Estimated by a model fitted to DFT

crystal & functional & remark & result \\
\hline
P4/nmm CaHBr(001) on R-3m Bi2Te2Se(0001) & estimated r²SCAN+rVV10 & - & ideal work of separation (W$_{sep}$) 0.22 J m⁻² \\
Fm-3m NbN(100) on Cmcm BaZnOS(010) & estimated r²SCAN+rVV10 & this method failed a lab check: work of separation & ideal work of separation (W$_{sep}$) 0.69 J m⁻² \\
rhombohedral CdCl$_2$(0001) covered by marcasite-type OsSb$_2$(010) & estimated r²SCAN+rVV10 & - & ideal work of separation (W$_{sep}$) 0.22 J m⁻² \\
rhombohedral SrUO$_4$(01$\bar{1}$2) covered by monoclinic HfSe$_3$(10$\bar{1}$) & estimated r²SCAN+rVV10 & - & ideal work of separation (W$_{sep}$) 0.61 J m⁻² \\
cubic Na$_2$S(111) covered by cubic LaH$_2$(111) & estimated r²SCAN+rVV10 & this method failed a lab check: work of separation & ideal work of separation (W$_{sep}$) 0.34 J m⁻² \\
orthorhombic perovskite NdGaO$_3$(110) covered by TiO$_2$(101) [P4$_2$/mnm] & estimated r²SCAN+rVV10 & - & ideal work of separation (W$_{sep}$) 1.89 J m⁻² \\
monoclinic YNbO$_4$(010) covered by zircon-type ZrSiO$_4$(110) & estimated r²SCAN+rVV10 & - & ideal work of separation (W$_{sep}$) 1.02 J m⁻² \\
P-62m CaP(10-10) on Fm-3m Rb2S(110) & estimated r²SCAN+rVV10 & - & ideal work of separation (W$_{sep}$) 1.06 J m⁻² \\
Pm-3m LaZn(110) on P63/mmc Ru(0001) & estimated r²SCAN+rVV10 & - & ideal work of separation (W$_{sep}$) 3.44 J m⁻² \\
tetragonal LaCuOS(001) covered by tetragonal Cu$_2$CdSnS$_4$(001) & estimated r²SCAN+rVV10 & - & ideal work of separation (W$_{sep}$) 0.97 J m⁻² \\
tetragonal TiGa$_3$(101) covered by WC-type ZrTe(10$\bar{1}$0) & estimated r²SCAN+rVV10 & - & ideal work of separation (W$_{sep}$) 1.01 J m⁻² \\
Al(001) on Ti5Si3(10−10) (Mn5Si3 structure) & estimated r²SCAN+rVV10 & this method has passed no lab check, and failed one on pairs that react & separation work 2.81 J m⁻² \\
P63/mmc Tc(10-10) on Cmc21 Bi2GeO5(100) & estimated r²SCAN+rVV10 & this method failed a lab check: work of separation & ideal work of separation (W$_{sep}$) 2.47 J m⁻² \\
tetragonal Ba$_2$ZrO$_4$(001) covered by hexagonal BN(0001) & estimated r²SCAN+rVV10 & - & ideal work of separation (W$_{sep}$) 0.45 J m⁻² \\
hexagonal YCuO$_2$(11$\bar{2}$0) covered by cubic perovskite RbGeI$_3$(100) & estimated r²SCAN+rVV10 & - & ideal work of separation (W$_{sep}$) 0.68 J m⁻² \\
monoclinic MoO$_2$(010) covered by hexagonal Sr(0001) & estimated r²SCAN+rVV10 & - & ideal work of separation (W$_{sep}$) 2.38 J m⁻² \\
I4/mcm Mo5Ge3(101) on Fm-3m Al(111) & estimated r²SCAN+rVV10 & - & ideal work of separation (W$_{sep}$) 3.01 J m⁻² \\
P6/mmm NdGa2(10-11) on Pnma LaInO3(100) & estimated r²SCAN+rVV10 & this method failed a lab check: work of separation & ideal work of separation (W$_{sep}$) 1.88 J m⁻² \\
Pm-3m NiAl(110) on Cmc21 ZrGeTe4(010) & estimated r²SCAN+rVV10 & this method failed a lab check: work of separation & ideal work of separation (W$_{sep}$) 0.6 J m⁻² \\
film of Be(0001) on Sn-terminated Ti$_2$SnC(0001) (211 MAX structure) & estimated r²SCAN+rVV10 & this method has passed no lab check, and failed one on pairs that react & separation work 1.61 J m⁻² \\
Pnma GdAlO3(001) on P2/c Lu2WO6(001) & estimated r²SCAN+rVV10 & - & ideal work of separation (W$_{sep}$) 2.66 J m⁻² \\
Fm-3m Co2MnSi(110) on Fm-3m Rh(110) & estimated r²SCAN+rVV10 & - & ideal work of separation (W$_{sep}$) 4.71 J m⁻² \\
SiO$_2$(110) [I$\bar{4}$2d] covered by cubic Ir(111) & estimated r²SCAN+rVV10 & this method failed a lab check: work of separation & ideal work of separation (W$_{sep}$) 1.79 J m⁻² \\
Pna21 MgGeN2(100) on I41/a BaAu2O4(100) & estimated r²SCAN+rVV10 & - & ideal work of separation (W$_{sep}$) 2.41 J m⁻² \\
hexagonal LiPd(10$\bar{1}$1) covered by face-centered cubic Rh(100) & estimated r²SCAN+rVV10 & - & ideal work of separation (W$_{sep}$) 3.56 J m⁻² \\
cubic MnO(100) covered by CsCl-type TiRe(100) & estimated r²SCAN+rVV10 & this method failed a lab check: work of separation & ideal work of separation (W$_{sep}$) 3.54 J m⁻² \\
hexagonal ZnS(10$\bar{1}$0) covered by cubic Fe(110) & estimated r²SCAN+rVV10 & this method failed a lab check: work of separation & ideal work of separation (W$_{sep}$) 1.71 J m⁻² \\
monoclinic Ga$_2$Se$_3$(010) covered by B2 LiTl(110) & estimated r²SCAN+rVV10 & this method failed a lab check: work of separation & ideal work of separation (W$_{sep}$) 1.11 J m⁻² \\
tetragonal CuInSe$_2$(110) covered by cubic Ca$_3$BiN(110) & estimated r²SCAN+rVV10 & - & ideal work of separation (W$_{sep}$) 1.12 J m⁻² \\
Fm-3m VN(100) on P4/nmm SmSF(001) & estimated r²SCAN+rVV10 & this method failed a lab check: work of separation & ideal work of separation (W$_{sep}$) 0.86 J m⁻² \\
orthorhombic Ca$_2$Ge(100) covered by tetragonal SrGa$_4$(101) & estimated r²SCAN+rVV10 & this method failed a lab check: work of separation & ideal work of separation (W$_{sep}$) 1.73 J m⁻² \\
monoclinic MgV$_2$O$_6$(001) covered by D03-ordered Fe$_3$Al(110) & estimated r²SCAN+rVV10 & this method failed a lab check: work of separation & ideal work of separation (W$_{sep}$) 1.93 J m⁻² \\